Machine-learning estimates, not calculations

α-alumina, Ga replacing Al neighboring Ta replacing Al (Ga_Al–Ta_Al) by estimated HSE06 → binding energy (E_F at midgap, positive = bound) 0.05 eV
zinc-blende silicon carbide, Cl replacing C neighboring Pt replacing C (Cl_C–Pt_C) by surrogate HSE06 (remark: shallow levels aren't counted) → (0/+1) level relative to the valence band maximum 1.87 eV
wurtzite GaN in P63mc, interstitial F next to interstitial Mn by estimated HSE06 → binding energy ((F_i–Mn_i)⁻¹ formed from F_i⁻¹ + Mn_i⁰, positive = bound) 0.48 eV
monoclinic HfO2 in P21/c, interstitial Be next to interstitial N by ML-estimated HSE06 (remark: shallow levels aren't counted) → (+3/+4) level relative to the valence band maximum 1.42 eV
fluorite ceria, Hf replacing Ce neighboring a Ni interstitial defect (Hf_Ce–Ni_i) by estimated HSE06 (remark: shallow levels aren't counted) → (0/+1) level relative to the valence band maximum 2.53 eV
diamond cubic Si in Fd-3m, P on Si's site next to interstitial Na by ML-predicted HSE06 (remark: shallow levels aren't counted) → (0/+2) level relative to the valence band maximum 0.84 eV
HfZrO4 (HZO) in Pc, C replacing Hf neighboring Lu replacing Zr (C_Hf–Lu_Zr), chemically ordered alloy by surrogate HSE06 → binding energy (Fermi level at the host's own trapped hole's level, positive = bound) 0.67 eV
AlN (aluminum nitride), Mo replacing Al neighboring Sb replacing Al (Mo_Al–Sb_Al) by ML-HSE06 (remark: shallow levels aren't counted) → (+4/+5) level relative to the valence band maximum 0.09 eV
tetragonal strontium titanate in I4/mcm, As replacing O neighboring C replacing Ti (As_O–C_Ti) by estimated HSE06 → binding energy ((As_O–C_Ti)⁺⁷ formed from As_O⁺⁷ + C_Ti⁰, positive = bound) 2.4 eV
baddeleyite (zirconia), Zn replacing Zr neighboring the O self-interstitial (Zn_Zr–O_i) by estimated HSE06 → binding energy ((Zn_Zr–O_i)⁻⁴ formed from Zn_Zr⁻² + O_i⁻², positive = bound) -0.4 eV
hexagonal germanium dioxide, Mg replacing Ge neighboring Zn replacing Ge (Mg_Ge–Zn_Ge) by estimated HSE06 (remark: shallow levels aren't counted) → (-4/-3) level relative to the valence band maximum 4.62 eV
diamond-cubic carbon, vacancy-assisted diffusion of substitutional Cl on C sites, q = +1 by estimated r²SCAN → migration barrier 6.6 eV